Predictions of a model fitted to DFT for materials that may not exist (not calculations):

Q: What does ML-r2SCAN+rVV10 shifted to the HSE06 gap give for Mg4PaZn3Br24 (C2/m)?
A: The direct absorption at 589 nm is 0.1 per μm.

Q: What does ML-r2SCAN+rVV10 shifted to the HSE06 gap give for Cd(BrO3)2 (P212121)?
A: The direct absorption at 589 nm is 0.0 per μm.

Q: What does ML-r2SCAN+U+rVV10 shifted to the HSE06 gap give for orthorhombic tungsten oxytetrafluoride (Pca2₁, no. 29)?
A: The direct absorption at 589 nm is 0.0 per μm.

Task: estimate the ML-r2SCAN shifted to the HSE06 gap result for monoclinic K₂Y₄Cu₄Te₉ (C2/m, no. 12).
Answer: direct absorption at 589 nm 4.9 per μm

Q: What does ML-r2SCAN shifted to the HSE06 gap give for tetragonal Cu₂ZnTeS₄ (P4̄2m, no. 111)?
A: The direct absorption at 589 nm is 25.4 per μm.

Q: What does ML-r2SCAN+rVV10 shifted to the HSE06 gap give for triclinic C₉H₁₃Br₂N₃Se (P1̄, no. 2)?
A: The direct absorption at 589 nm is 0.0 per μm.

Q: What does ML-r2SCAN shifted to the HSE06 gap give for trigonal Ba₆Lu₂SbRu₃O₁₈ (P3m1, no. 156)?
A: The direct absorption at 589 nm is 7.5 per μm.

Q: What does ML-r2SCAN shifted to the HSE06 gap give for orthorhombic Li₂AlH₅ (Cmcm, no. 63)?
A: The direct absorption at 589 nm is 0.0 per μm.

Task: estimate the ML-r2SCAN+rVV10 shifted to the HSE06 gap result for tetragonal Tl₄US₅ (I4, no. 79).
Answer: direct absorption at 589 nm 1.1 per μm

Q: What does ML-r2SCAN+rVV10 shifted to the HSE06 gap give for triclinic Ge₁₃H₁₃ClBr₄O (P1̄, no. 2)?
A: The direct absorption at 589 nm is 0.0 per μm.

Task: estimate the ML-r2SCAN shifted to the HSE06 gap result for orthorhombic Na₂ZnAlF₇ (Imma, no. 74).
Answer: direct absorption at 589 nm 0.0 per μm

Q: What does ML-r2SCAN shifted to the HSE06 gap give for Li3WN3 (Cc)?
A: The direct absorption at 589 nm is 0.0 per μm.

Task: estimate the ML-r2SCAN+rVV10 shifted to the HSE06 gap result for triclinic C₁₂H₁₇ClN₂OS (P1̄, no. 2).
Answer: direct absorption at 589 nm 0.0 per μm

Task: estimate the ML-r2SCAN+rVV10 shifted to the HSE06 gap result for triclinic Li₆Si₄SnTe₃Se₃S₆ (P1̄, no. 2).
Answer: direct absorption at 589 nm 0.0 per μm

Task: estimate the ML-r2SCAN shifted to the HSE06 gap with spin–orbit coupling result for rhombohedral Rb₄HgBi₂ (R3̄m, no. 166).
Answer: direct absorption at 589 nm 19.1 per μm

Q: What does ML-r2SCAN shifted to the HSE06 gap give for orthorhombic MgZn₂Se₃ (Imm2, no. 44)?
A: The direct absorption at 589 nm is 0.0 per μm.

Q: What does ML-r2SCAN shifted to the HSE06 gap with spin–orbit coupling give for Bi3TiSbO9 (P21)?
A: The direct absorption at 589 nm is 0.0 per μm.

Task: estimate the ML-r2SCAN+rVV10 shifted to the HSE06 gap result for monoclinic tin(IV) fluoride (P2₁/c, no. 14).
Answer: direct absorption at 589 nm 0.0 per μm

Task: estimate the ML-r2SCAN shifted to the HSE06 gap with spin–orbit coupling result for triclinic LaZr₉O₂₀ (P1, no. 1).
Answer: direct absorption at 589 nm 1.2 per μm

Q: What does ML-r2SCAN+U shifted to the HSE06 gap give for triclinic TlLi₂VF₈ (P1̄, no. 2)?
A: The direct absorption at 589 nm is 0.0 per μm.

Q: What does ML-r2SCAN shifted to the HSE06 gap give for tetragonal Sn₄WSiO₉ (I4̄, no. 82)?
A: The direct absorption at 589 nm is 0.0 per μm.

Task: estimate the ML-r2SCAN+rVV10 shifted to the HSE06 gap result for tetragonal CsNa₃H₄ (I4/mmm, no. 139).
Answer: direct absorption at 589 nm 0.0 per μm

Task: estimate the ML-r2SCAN shifted to the HSE06 gap result for monoclinic Y₁₂Bi₃NbO₂₈ (C2/m, no. 12).
Answer: direct absorption at 589 nm 0.0 per μm

Q: What does ML-r2SCAN+U shifted to the HSE06 gap give for orthorhombic CaFeScO₄ (Cmcm, no. 63)?
A: The direct absorption at 589 nm is 0.0 per μm.